Surrogate-model predictions

Formula; System; Method; Remark; Result
β-Ga2O3; Cl_O-F_i pair; ML-HSE06; shallow levels aren't counted; ε(+1/0) referenced to the valence band edge 0.78 eV
β-Si3N4; Re_Si-Si_N complex; estimated HSE06; -; defect-pair binding energy for Re_Si(-2) + Si_N(-1) → Re_Si–Si_N(-3) 1.08 eV